These calculated values have been blurred a little, so none is exact.

Property: Eb ((N_Si–Zn_Si)[−] formed from N_Si[0] + Zn_Si[−], positive = bound); system: a N_Si-Zn_Si pair in diamond cubic Si; approximate r2SCAN value: 1.6 eV.
In approximate r²SCAN+rVV10 with HSE06 band edges, the conduction band step from SeO₂ to Sr₂Ge associated with Pnma Sr2Ge(001) on P42/mbc SeO2(100) is about -0.8 eV.
The Eb ((F_O–Lu_Hf)[+] formed from F_O[+] + Lu_Hf[0], positive = bound) that approximate PBE0 assigns to F on O's site next to Lu on Hf's site in monoclinic HfO2 (P21/c) is about 0.37 eV.
Approximate r2SCAN puts the lowest calculated energy vs. the NN pair (charge +3, separation 4.65 Å) for Si on Sc's site next to a vacancy of O in cubic Sc2O3 (Ia-3) at about 1.30 eV.
Within approximate r2SCAN, the interface segregation energy with respect to a bulk-like site in Si₀.₅Ge₀.₅ for indium substituted for germanium or silicon at the interface of Si₀.₅Ge₀.₅ grown on Si(111) (areal density 0.65 × 10¹⁴ cm⁻²) (remark: the alloy is an ordered stand-in) comes to 0.06 eV.
For the ΔG_seg at grain boundaries for Br dissolved in Al at 550 K, the approximate r2SCAN value is about -1.58 eV.
Density functional theory with approximate r2SCAN puts the migration barrier for 3D diffusion for migration of the Ti_Ag–Va_Ag pair in fcc Ag at about 0.24 eV.
This section concerns a Nb_Zr-Y_Zr pair in baddeleyite (ZrO₂), whose Eb (neutral defects, positive = bound) in approximate HSE06 is 3.2 eV.
System: HfO₂ with a largely disordered PbW overlayer, with 7 O/nm² at the interface (remark: a learned potential made the glass); functional: approximate r2SCAN; work of adhesion Wad for rigid separation: about 2.17 J m⁻².
The conduction band step from In₀.₁₈₇₅Al₀.₈₁₂₅As to GaAs obtained with approximate HSE06+SOC for the InₓAl₁₋ₓAs (x = 0.1875)/GaAs heterojunction, strained to GaAs (001) is about 0.0 eV.
With the approximate r²SCAN+rVV10 functional, the work of separation per unit area for the cubic LaMg₂(111)/hexagonal MoSe₂(0001) interface (remark: this method failed a lab check: work of separation) works out to about 0.55 J m⁻².
Q: What is the approximate HSE06 Eb (Fermi energy at mid-gap, positive = bound) for an Al_Ge-F_O pair in α-quartz GeO₂? A: 1.57 eV.
Note on Al substituting for Ga at the InAs/GaSb(001) heterointerface (areal density 0.66 × 10¹⁴ cm⁻²): interface segregation energy with respect to a bulk-like site in GaSb with approximate r2SCAN is about -0.02 eV.
The (−/2−) defect level above the top of the valence band obtained with approximate PBE0 for an Al_Hf-Nb_Hf pair in monoclinic HfO₂ (P2₁/c, no. 14) is about 5.26 eV.
For the work of separation per unit area of the cubic TaIr₃(100)/tetragonal SnO(001) interface (remark: this method failed a lab check: work of separation), approximate r²SCAN+rVV10 yields 2.6 J m⁻².
For the metastable (2+/+) defect level above the top of the valence band for a Ga_Zn-Va_Zn pair in InGaZnO₄ (P2/m, no. 10, compositionally ordered alloy) (remark: the host may rearrange around Ga_Zn–v_Zn(+2); a lower state of Ga_Zn–v_Zn(+2) may be missing), the approximate HSE06 value is about 0.9 eV.
